Rough figures, taken from calculations and perturbed at random.

Modelling the Ge$_{\mathrm{Ga}}$–Si$_{\mathrm{Ga}}$ center in wurtzite gallium nitride with approximate DFT-r2SCAN, one finds that the lowest total energy found for defects 4.5 Å apart minus that of the nearest pair in the +2 charge state is -0.3 eV.
In this work, the solute segregation energy ΔE$_{seg}$ referenced to a bulk-like site in Si for interstitial H at the Ge/Si(110) interface (incorporated dose: 1.59x10^14 at/cm2) at the approximate DFT-HSE06 level is 0.0 eV.
The approximate DFT-r2SCAN number for the segregation energy at the most favorable site of Br-doped Co at 550 K is about -1.92 eV.
The approximate DFT-r2SCAN ΔE (main interface site → interstitial site in bulk Si$_{0.25}$Ge$_{0.75}$) for interstitial Cu at the Ge/Si$_{0.25}$Ge$_{0.75}$(001) interface (incorporated dose: 1.59x10^14 at/cm2) (remark: another sort of site lies lower; the alloy is an ordered stand-in) is about 0.0 eV.
This section concerns tetragonal AlInAs$_{2}$ (100) [zincblende (110)] on top of monoclinic InGa$_{3}$N$_{4}$ (010) [wurtzite (11-20)], whose conduction band offset (AlInAs$_{2}$ relative to InGa$_{3}$N$_{4}$) in approximate r2SCAN+rVV10 with HSE06 band edges is 0.30 eV.
Method: approximate DFT-r2SCAN; property: pairing energy (Ca$_{\mathrm{Zr}}$′′ + Ti$_{\mathrm{Zr}}^{×}$ ⇌ (Ca$_{\mathrm{Zr}}$-Ti$_{\mathrm{Zr}}$)′′, energy released on pairing); structure: the Ca$_{\mathrm{Zr}}$–Ti$_{\mathrm{Zr}}$ center in monoclinic zirconia; value: about 0.64 eV.
The short answer is that the approximate DFT-HSE06 metastable donor level (+/0) below E$_{c}$ for the C$_{\mathrm{O}}$–Mg$_{\mathrm{Hf}}$ center in orthorhombic hafnium oxide (HfO$_{2}$) (Pca2$_{1}$) is about 2.29 eV.
When the Si$_{\mathrm{Ga}}$–F$_{\mathrm{i}}$ center in α-gallium nitride (remark: F_i can rearrange into a lower defect) is treated with approximate DFT-HSE06, the pairing energy (neutral defects, energy released on pairing) is about 3.18 eV.
If you need the conduction band offset (BN relative to WTeSe) for BN/WTeSe bilayer, approximate r2SCAN+rVV10 with HSE06 band edges gives 2.8 eV.
Approximate DFT-HSE06 predicts the metastable transition level (5+/4+) below E$_{c}$ for the Be$_{\mathrm{Ga}}$–P$_{\mathrm{N}}$ center in alpha-gallium nitride (remark: Be_Ga–P_N(+5) can rearrange into a lower defect; Be_Ga–P_N(+5) has rearranged away from the named sites; Be_Ga–P_N(+5) may not be converged; Be_Ga–P_N can rearrange into a lower defect) to be about 2.19 eV.
The approximate r2SCAN (VASP, unrelaxed) number for the change in electron Schottky barrier height of sample 1 of the a-Ti$_{0.62}$(Si,Ge)0.38/Si$_{0.5}$Ge$_{0.5}$ contact stack with As in place of Ge in the film (site 4, coordination shell of 4 Ti, 1 Ge and 2 Si) is -0.1 eV.
For the valence band offset (Si$_{2}$N$_{2}$O relative to InGaN$_{2}$) for Cmc21 Si2N2O(110) on Pmc21 InGaN2(010) [wurtzite (10-10)], the approximate r2SCAN+rVV10 with HSE06 band edges value is -1.38 eV.
